amorphous Ba-Al-Ni (21 at.% Al and 17 at.% Ni, balance Ba) / ML-r²SCAN (remark: a learned potential made the glass) / gravimetric density: 4.4 g cm⁻³
amorphous Sb40As25Sn35 / ML-r2SCAN+rVV10 (remark: a learned potential made the glass) / gravimetric density: 6.2 g cm⁻³
amorphous Se19Te81 / ML-r2SCAN+rVV10 (remark: a learned potential made the glass) / gravimetric density: 5.6 g cm⁻³
amorphous Fe50Sr50 oxide / ML-r2SCAN+rVV10 (remark: a learned potential made the glass) / gravimetric density: 4.7 g cm⁻³
amorphous Co-Fe-P-Ti (26 at.% Fe, 11 at.% P and 11 at.% Ti, balance Co) / ML-r²SCAN (remark: a learned potential made the glass) / gravimetric density: 7.6 g cm⁻³
amorphous indium tin gallium zinc oxide (In0.51Sn0.28Ga0.12Zn0.09O1.595) / ML-r2SCAN+rVV10 (remark: a learned potential made the glass) / gravimetric density: 6.6 g cm⁻³
amorphous Zr94Cu6 oxide / ML-r2SCAN+rVV10 (remark: a learned potential made the glass) / gravimetric density: 5.5 g cm⁻³
amorphous hafnium silicon boron calcium oxide (Hf0.43Si0.25B0.16Ca0.16O1.76) / ML-r2SCAN+rVV10 (remark: a learned potential made the glass) / gravimetric density: 5.6 g cm⁻³
amorphous zinc silicon tungsten barium oxide (Zn0.5Si0.25W0.2Ba0.05O1.65) / ML-r2SCAN+rVV10 (remark: a learned potential made the glass) / gravimetric density: 5.0 g cm⁻³
amorphous tin zinc silicon oxide (Sn0.74Zn0.16Si0.1O1.84) / ML-r2SCAN+rVV10 (remark: a learned potential made the glass) / gravimetric density: 6.1 g cm⁻³
amorphous Hf64Al31Zr5 oxide / ML-r2SCAN+rVV10 (remark: a learned potential made the glass) / gravimetric density: 7.8 g cm⁻³
amorphous Te-Ge (48 at.% Ge, balance Te) / ML-r2SCAN+rVV10 (remark: a learned potential made the glass) / gravimetric density: 5.5 g cm⁻³
amorphous Zr92Ta8 oxide / ML-r2SCAN+rVV10 (remark: a learned potential made the glass) / gravimetric density: 5.8 g cm⁻³
amorphous Ge-Te-Sb-Se (32 at.% Te, 28 at.% Sb and 7 at.% Se, balance Ge) / ML-r2SCAN+rVV10 (remark: a learned potential made the glass) / gravimetric density: 5.6 g cm⁻³
amorphous Ge31Te19Sb50 / ML-r2SCAN+rVV10 (remark: a learned potential made the glass) / gravimetric density: 5.9 g cm⁻³
amorphous As10S48Te42 / ML-r2SCAN+rVV10 (remark: a learned potential made the glass) / gravimetric density: 4.2 g cm⁻³
amorphous Al62K38 oxide / ML-r2SCAN+rVV10 (remark: a learned potential made the glass) / gravimetric density: 2.6 g cm⁻³
amorphous germanium tantalum yttrium phosphorus oxide (Ge0.38Ta0.34Y0.14P0.14O2.17) / ML-r2SCAN+rVV10 (remark: a learned potential made the glass) / gravimetric density: 5.3 g cm⁻³
amorphous lanthanum titanium tantalum oxide (La0.48Ti0.29Ta0.23O1.875) / ML-r2SCAN+rVV10 (remark: a learned potential made the glass) / gravimetric density: 6.2 g cm⁻³
amorphous tantalum aluminum oxide (Ta0.7Al0.3O2.2) / ML-r2SCAN+rVV10 (remark: a learned potential made the glass) / gravimetric density: 6.6 g cm⁻³
amorphous Si3Se7 / ML-r2SCAN+rVV10 (remark: a learned potential made the glass) / gravimetric density: 3.3 g cm⁻³
amorphous Fe-Hf-Mo-Ti (8 at.% Hf, 3 at.% Mo and 3 at.% Ti, balance Fe) / ML-r²SCAN (remark: a learned potential made the glass) / gravimetric density: 8.5 g cm⁻³
amorphous Si8S77As15 / ML-r2SCAN+rVV10 (remark: a learned potential made the glass) / gravimetric density: 2.3 g cm⁻³
amorphous HfLaON (26.9 at.% Hf, 15.1 at.% La, 20.9 at.% O and 37.1 at.% N) / ML-r2SCAN+rVV10 (remark: a learned potential made the glass) / gravimetric density: 8.5 g cm⁻³
amorphous Co94Ti6 oxide / ML-r2SCAN+rVV10 (remark: a learned potential made the glass) / gravimetric density: 5.5 g cm⁻³
amorphous germanium potassium zinc boron oxide (Ge0.66K0.16Zn0.09B0.09O1.625) / ML-r2SCAN+rVV10 (remark: a learned potential made the glass) / gravimetric density: 3.7 g cm⁻³
amorphous Si71Y29 oxynitride with 7% N / ML-r2SCAN+rVV10 (remark: a learned potential made the glass) / gravimetric density: 3.3 g cm⁻³
amorphous Ta49Hf38Zn7Mo6 oxide / ML-r2SCAN+rVV10 (remark: a learned potential made the glass) / gravimetric density: 8.0 g cm⁻³
amorphous Zr-Y-Ti (32 at.% Y and 12 at.% Ti, balance Zr) / ML-r²SCAN (remark: a learned potential made the glass) / gravimetric density: 5.6 g cm⁻³
amorphous SiAlLaON (37.71 at.% Si, 1.6 at.% Al, 0.8 at.% La, 21.56 at.% O and 38.32 at.% N) / ML-r2SCAN+rVV10 (remark: a learned potential made the glass) / gravimetric density: 3.0 g cm⁻³
amorphous Ge17As5Se72Te6 / ML-r2SCAN+rVV10 (remark: a learned potential made the glass) / gravimetric density: 4.3 g cm⁻³
amorphous tungsten indium boron oxide (W0.49In0.27B0.24O2.235) / ML-r2SCAN+rVV10 (remark: a learned potential made the glass) / gravimetric density: 5.4 g cm⁻³